# A fitted model's guesses for known or invented materials (not simulated directly)

| Crystal | Space group | Method | Mean interband ε2 from 800 to 2500 nm |
|---|---|---|---|
| Ir2PdGe | Cmcm, No. 63 | ML-r2SCAN | 46.8 |
| TiV5Mn4 | P4/mmm, No. 123 | ML-r2SCAN | 35.3 |
| TiNiGa | P42/mnm, No. 136 | ML-r2SCAN | 34.9 |
| Y4Hf3TiZn2 | Cm, No. 8 | ML-r2SCAN | 42.3 |
| HfAg2Ru4 | Immm, No. 71 | ML-r2SCAN | 54.8 |
| Hf3Au2NiGa2Al | P31m, No. 157 | ML-r2SCAN | 26.9 |
| Ca2Cu3Ga4Au | P-4m2, No. 115 | ML-r2SCAN | 36.4 |
| Rh2NiCu | P4/mmm | ML-r2SCAN | 72.7 |
| Te2AgZn | Pmm2, No. 25 | ML-r2SCAN | 11.1 |
| Zr6Mn5Ag2Au4 | P21, No. 4 | ML-r2SCAN | 41.8 |
| Gd8Ta3Te3PtSe10 | R-3m | ML-r2SCAN | 12.7 |
| Ca2C5As4 | Fmmm | ML-r2SCAN | 10.3 |
| Zr5Mn4Au | P4/mmm, No. 123 | ML-r2SCAN | 42.7 |
| Sr7Sn20Ge | C2 | ML-r2SCAN | 52.6 |
| MoRe | Pm-3m, No. 221 | ML-r2SCAN | 30.4 |
| DyRh2Zn2 | I4/mmm | ML-r2SCAN | 33.1 |
| La2MgZnSi9Ir15 | Fm-3m, No. 225 | ML-r2SCAN | 29.7 |
| LaCo6Sn2Pt2 | P-43m, No. 215 | ML-r2SCAN | 39.0 |
| Sr2Co4GaSn3 | P31m, No. 157 | ML-r2SCAN | 26.9 |
| Mg25Ir6Au4 | P42/ncm, No. 138 | ML-r2SCAN | 48.4 |
| CaYLi6Pd2B2 | P6/mmm | ML-r2SCAN | 28.7 |
| SrPd3Al2 | C2/m, No. 12 | ML-r2SCAN | 44.8 |
| BaIr4Y4 | P42/n | ML-r2SCAN | 31.7 |
| RuIr3Mn4 | I4/mmm, No. 139 | ML-r2SCAN | 43.0 |